Machine-learning estimates, not calculations

Q: What does ML-HSE give for As on Ga's site next to interstitial F in zinc-blende GaAs (F-43m)?
A: The binding energy (positive if they attract) (between neutral defects) is 1.23 eV.

Task: estimate the ML-estimated HSE result for the Te–F complex (Te_O–F_i) in monoclinic hafnium oxide.
Answer: binding energy (positive if they attract) (Te_O(0) + F_i(-1) → Te_O–F_i(-1)) 0.77 eV

Task: estimate the ML-HSE result for F on O's site next to Hf on Ti's site in rutile TiO2 (P42/mnm).
Answer: binding energy (positive if they attract) (between neutral defects) -0.1 eV

Q: What does estimated r²SCAN give for diffusion of interstitial Ta in bulk 2H-tungsten disulfide (P63/mmc, #194) (doubly positive)?
A: The migration barrier is 1.64 eV.

Task: estimate the ML-predicted HSE result for the S–Be complex (S_O–Be_i) in monoclinic gallium oxide.
Answer: binding energy (positive if they attract) (S_O(0) + Be_i(+2) → S_O–Be_i(+2)) -0.04 eV

Task: estimate the surrogate HSE result for the complex formed by a vacancy and a vanadium interstitial defect in diamond cubic silicon (Fd-3m, #227) (remark: shallow levels aren't counted).
Answer: transition level above valence band (0/-1) 0.76 eV

Task: estimate the ML-HSE result for the Ca–Ta complex (Ca_Zn–Ta_Zn) in wurtzite zinc oxide.
Answer: binding energy (positive if they attract) (Fermi level at mid-gap) 0.13 eV

Task: estimate the ML-estimated HSE result for the Ag–B complex (Ag_Ge–B_Ge) in diamond-cubic germanium (Fd-3m, #227).
Answer: binding energy (positive if they attract) (Ag_Ge(0) + B_Ge(-1) → Ag_Ge–B_Ge(-1)) 0.14 eV